W2MoTe2S4 in P-6m2 | ML-r²SCAN+rVV10 (remark: without LO-TO splitting) | top zone-centre optical mode: 437 cm⁻¹
cubic Ba3MgNb2TeO12 in #225 | ML-hybrid DFT (HSE06) (remark: without LO-TO splitting) | top zone-centre optical mode: 824 cm⁻¹
monoclinic Cs2CeBi2Se6 in #3 | ML-r²SCAN+rVV10 (remark: without LO-TO splitting) | top zone-centre optical mode: 204 cm⁻¹
cubic LaNi2 in #227 | ML-DFT (r2SCAN) (remark: without LO-TO splitting) | top zone-centre optical mode: 215 cm⁻¹
monoclinic Ca2AlNbO6 in #14 | ML-DFT (r2SCAN) (remark: without LO-TO splitting) | top zone-centre optical mode: 831 cm⁻¹
Zn(OH)2 in P212121 | ML-DFT (r2SCAN) (remark: without LO-TO splitting) | top zone-centre optical mode: 3457 cm⁻¹
monoclinic KAsS2 in #15 | ML-hybrid DFT (HSE06) (remark: without LO-TO splitting) | top zone-centre optical mode: 407 cm⁻¹
Al3IrO8 in R3 | ML-r²SCAN+U+rVV10 (remark: without LO-TO splitting) | top zone-centre optical mode: 821 cm⁻¹
SrFeSi3GeO10 in C2/m | ML-r²SCAN+U (remark: without LO-TO splitting) | top zone-centre optical mode: 1095 cm⁻¹
triclinic Sr3MnCrTe2O10 in #2 | ML-r²SCAN+U (remark: without LO-TO splitting) | top zone-centre optical mode: 736 cm⁻¹
triclinic CaPrNiSbO6 in #2 | ML-r²SCAN+U (remark: without LO-TO splitting) | top zone-centre optical mode: 707 cm⁻¹
SrBi2O4 in R-3m | ML-r²SCAN+rVV10 (remark: without LO-TO splitting) | top zone-centre optical mode: 672 cm⁻¹
monoclinic BaZr(AsO4)2 in #12 | ML-DFT (r2SCAN) (remark: without LO-TO splitting) | top zone-centre optical mode: 952 cm⁻¹
monoclinic YZr8Nb7O32 in #8 | ML-PBE0 (remark: without LO-TO splitting) | top zone-centre optical mode: 810 cm⁻¹
orthorhombic K3AgTe2 in #72 | ML-DFT (r2SCAN) (remark: without LO-TO splitting) | top zone-centre optical mode: 148 cm⁻¹
tetragonal BiPd2O4 in #88 | ML-DFT (r2SCAN) (remark: without LO-TO splitting) | top zone-centre optical mode: 602 cm⁻¹
hexagonal NaNbO2 in #187 | ML-DFT (r2SCAN) (remark: without LO-TO splitting) | top zone-centre optical mode: 665 cm⁻¹
triclinic La4Cr5Si4O22 in #2 | ML-r²SCAN+U (remark: without LO-TO splitting) | top zone-centre optical mode: 1018 cm⁻¹
monoclinic GaBiF6 in #12 | ML-r²SCAN+rVV10 (remark: without LO-TO splitting) | top zone-centre optical mode: 579 cm⁻¹
orthorhombic BaLiScTe3 in #63 | ML-r²SCAN+rVV10 (remark: without LO-TO splitting) | top zone-centre optical mode: 329 cm⁻¹
orthorhombic Y3Ni in #62 | ML-DFT (r2SCAN) (remark: without LO-TO splitting) | top zone-centre optical mode: 175 cm⁻¹
triclinic Ge2PoF8 in #2 | ML-r²SCAN+U+rVV10 (remark: without LO-TO splitting) | top zone-centre optical mode: 577 cm⁻¹
cubic K2MnBr6 in #225 | ML-r²SCAN+U (remark: without LO-TO splitting) | top zone-centre optical mode: 257 cm⁻¹
tetragonal Ac3Sc6Co3Ge2B3N5 in #119 | ML-DFT (r2SCAN) (remark: without LO-TO splitting) | top zone-centre optical mode: 882 cm⁻¹